Estimates for ideal, clean interfaces

Immm Sr2PdO3(101) on Pnma SnS(100) was studied in surrogate r2SCAN+rVV10, where its separation work equals 0.86 J m⁻². a hexagonal Ni₃N (0001)/orthorhombic Sb₂S₃ (100) junction was studied in surrogate r2SCAN+rVV10 (remark: this method failed a lab check: work of separation), where its separation work equals 2.15 J m⁻².